We used a machine-learned model to estimate what the named method would give for every value below; these are not calculations or measurements. Some random noise has been added.

The estimated r²SCAN+rVV10 number for the interfacial work of separation (both surfaces relaxed, impurity retained by the one that binds it more strongly) of In(101) on rock salt-structured VN(001) with 8.2e14 F atoms per square centimetre trapped beneath the film (remark: this method has passed no lab check, and failed one on pairs that react) is about 1.4 J/m².
Checked the estimated r²SCAN+rVV10 relaxed work of separation (cost per unit area of detaching the film, with the impurity on the more favourable face) for a film of Ta(110) on Al-terminated 211 MAX-structured Ti₂AlN(0001) with Si impurities at 5.2e14 cm⁻² at the interface (remark: this method has passed no lab check, and failed one on pairs that react) and got about 2.7 J/m².
Result for Ag(111) on Al₂O₃(0001) (corundum type) with N at an areal density of 3.7 nm^-2 trapped beneath the film (remark: not checked against measurements), estimated r²SCAN level, separation energy per unit area (after relaxation, impurity kept on the side that minimizes the energy): 0.2 J/m².
Estimated r²SCAN+rVV10 puts the impurity-modified work of separation for the interface between Cr(110) and rock salt-structured ZrN(110) containing Ti at 0.12 monolayer coverage (remark: this method has passed no lab check, and failed one on pairs that react) at about 3.70 J/m².
Estimated r²SCAN+rVV10 puts the separation energy per unit area (after relaxation, impurity kept on the side that minimizes the energy) for ZrO₂(101) (tetragonal zirconia type) covered first with 1/4 ML of N and then with Co(0001) (remark: this method failed a lab check: a work of adhesion's change between two substrates) at about 1.1 J/m².
The estimated r²SCAN prediction for the interfacial work of separation (both surfaces relaxed, impurity retained by the one that binds it more strongly) of RuAl(110) on ζ-Fe2N-structured Mo₂C(111) with O at a coverage of 0.75 ML between them (remark: not checked against measurements) is 1.7 J/m².
As for rutile-structured IrO₂(101) covered first with N at a coverage of 1/3 ML and then with Ir(001) (remark: not checked against measurements), the work of separation (relaxed, with the impurity staying on whichever surface gives the lower energy) with estimated r²SCAN comes out at 2.3 J/m².
As for the interface between Ir(111) and rhombohedral MoB2-structured MoB₂(10-14) containing 2.9 atoms/nm² of B (remark: not checked against measurements), the relaxed separation work with estimated r²SCAN comes out at about 3.9 J/m².
Evaluating the separation energy per unit area (after relaxation, impurity kept on the side that minimizes the energy) for the interface between Cu(001) and rock salt-structured TiN(001) containing 2.5 atoms of Cr per square nanometre (remark: not checked against measurements) with estimated r²SCAN gives 1.4 J/m².
Result for the Be(0001)/Nb-terminated aluminium diboride-structured NbB₂(0001) junction incorporating O impurities at 1.4e15 cm⁻² (remark: not checked against measurements), estimated r²SCAN level, impurity-modified work of separation: 1.2 J/m².
The relaxed adhesion energy (work per area to split the interface, minimized over which surface keeps the impurity) for rock salt-structured TiN(001) covered first with 7.5 atoms of F per square nanometre and then with Au(001) (remark: this method has passed no lab check, and failed one on pairs that react), according to estimated r²SCAN+rVV10, is 0.50 J/m².
Here the separation energy per unit area (after relaxation, impurity kept on the side that minimizes the energy) for the Au(001)/zircon-structured HfSiO₄(100) stack with 2/3 ML of Cl between the layers (remark: not checked against measurements) is given by estimated r²SCAN as 0.2 J/m².
